Surrogate-model predictions

ML-r2SCAN+rVV10 run on Pm-3n Mo3Ga(111) on P-3m1 MgCl2(0001) (remark: this method failed a lab check: work of separation) finished: interfacial work of separation = 0.6 J/m²